Estimates for ideal, clean interfaces

ZrTe3(001) [P2_1/m]/AgAlS2(101) [I-42d] junction
functional: ML-estimated r²SCAN+rVV10
remark: this method failed a lab check: work of separation
work of separation W_sep: 0.35 J/m²